# ML estimates for materials that may not exist (not first-principles results)

formula	functional	remark	result
(B2O3)0.296(SiO2)0.519(Al2O3)0.185 glass	ML-r2SCAN+rVV10	a learned potential made the glass	elastic modulus (E) 54 GPa
Ag3In/diamond(111) contact	ML-r²SCAN	-	interface energy per unit area 4.0 J/m²